Read every value below as a machine-learned estimate of what the stated method would give, not as a calculation or measurement. Some random noise has been added.

The ML-predicted r2SCAN+rVV10 value of the interfacial work of separation (both surfaces relaxed, impurity retained by the one that binds it more strongly) for a layer of RuAl(110) on a substrate of β-YF3-type YF3(001) with C at 0.57 monolayer coverage sandwiched between them (remark: this method failed a lab check: a work of adhesion's change between two substrates) is 0.7 J/m².
The ML-predicted r2SCAN+rVV10 prediction for the interfacial work of separation (both surfaces relaxed, impurity retained by the one that binds it more strongly) of the Pt(001)/sinoite-type Si2N2O(110) interface after the addition of Cl at 6.9 atoms per nm² (remark: this method failed its lab check) is about 0.74 J/m².
For the relaxed separation energy per unit area of Mg(0001) deposited over O at a dose of 1.0e15 cm^-2 on NbC(001) (rock salt structure) (remark: this method has passed no lab check, and failed one on pairs that react), ML-predicted r2SCAN+rVV10 yields 1.2 J/m².
Within ML-predicted r2SCAN+rVV10, the work of separation for a film of Ir(111) on In2O3(0001) (corundum structure) with 1.4e15 atoms/cm² of S at the interface (remark: this method failed a lab check: a work of adhesion's change between two substrates) comes to about 0.8 J/m².
Method: ML-predicted r2SCAN+rVV10; property: relaxed separation work; structure: the Cu(111)-on-tugarinovite-type MoO2(010) interface carrying 0.67 ML of Si (remark: this method has passed no lab check, and failed one on pairs that react); value: 1.69 J/m2.
Turning to the In(101)/baddeleyite-type HfO2(-111) interface with 4.6 S atoms per square nanometre (remark: not checked against measurements), the ML-predicted r2SCAN relaxed work of separation (cost per unit area of detaching the film, with the impurity on the more favourable face) amounts to about 0.7 J/m².
For the relaxed work of adhesion of the Sn(100)/rhombohedral MoB2-type MoB2(10-14) stack with 9.6 atoms of Al per square nanometre between the layers (remark: not checked against measurements), ML-predicted r2SCAN yields 1.08 J/m2.
Q: What is the ML-predicted r2SCAN relaxed work of adhesion for Pt3Sn(111) on thortveitite-type Y2Si2O7(110) with Cr at a dose of 2.5e14 cm^-2 trapped beneath the film (remark: not checked against measurements)? A: 1.1 J/m².
According to ML-predicted r2SCAN, the relaxed work of separation (cost per unit area of detaching the film, with the impurity on the more favourable face) for Ag(001)/Ti-ended 211 MAX-type Ti2SC(0001) with 11.9 atoms/nm² of O between film and substrate (remark: not checked against measurements) equals 0.6 J/m².
Modelling the Au(111)-on-Sr-ended SrHfO3(101) (orthorhombic perovskite structure) interface carrying O impurities at 1.2e15 cm⁻² (remark: not checked against measurements) with ML-predicted r2SCAN, one finds that the impurity-modified work of separation is 1.2 J/m².
